These calculated values have been blurred a little, so none is exact

Task: estimate the approximate r2SCAN result for the -2 state of Ga_Si with a neighbouring V_Si in 3C-SiC (unpaired electrons: 3) (remark: The lowest form has the vacancy as far from the guest as the definition allows, so they may repel, and be kept together only by the definition; If the spin changes on the way, to 1 unpaired electrons, the barrier in r2SCAN could be as low as 3.69 eV; If the spin changes on the way, to 1 unpaired electrons, the barrier in HSE06 could be as low as 3.60 eV).
Answer: long-range migration barrier (in all three dimensions) 3.43 eV

Task: estimate the approximate r2SCAN result for Zr on interstitial sites in the +1 charge state in ZnSe (F-43m) (zinc-blende, unpaired electrons: 3) (remark: The search reached its limit of time before it had tried every likely hop, so a lower path is likelier than usual; If the spin changes on the way, to 1 unpaired electrons, the barrier in r2SCAN could be as low as 0.78 eV).
Answer: long-range migration barrier (in all three dimensions) 1.8 eV

Task: estimate the approximate HSE06 result for Pd atom at an interstitial site in the +2 charge state in MgO (Fm-3m) (rock-salt).
Answer: migration barrier (in all three dimensions) 1.34 eV

Task: estimate the approximate r2SCAN result for the +2 state of Mn_int in bixbyite Y2O3 (unpaired electrons: 5).
Answer: activation energy for migration (in all three dimensions) 0.71 eV

Task: estimate the approximate HSE06 result for S in interstitial configuration [+2] in Y3Al5O12 (Ia-3d) (garnet).
Answer: migration barrier (in all three dimensions) 1.48 eV

Task: estimate the approximate HSE06 result for P atom at an interstitial site, q = +5 in Al2O3 (C2/m) (θ-phase) (remark: r2SCAN's barrier changed by +0.41 eV from the smaller supercell to the larger, so it may not be converged in the cell's size; In r2SCAN a form with the displaced host atom further from the guest, or the host further rearranged, lies up to 0.6 eV below the lowest compact form).
Answer: migration enthalpy (along [0 1 0]) 2.95 eV